Estimates for ideal, clean interfaces

Q: What does estimated r2SCAN+rVV10 give for Pb (110) covered by Fe (110)?
A: The work of separation is 2.08 J/m².

Task: estimate the estimated r2SCAN+rVV10 result for AlAs (110) covered by Co2AlSi2 (0001) (remark: this method failed a lab check: work of separation).
Answer: work of separation 1.32 J/m²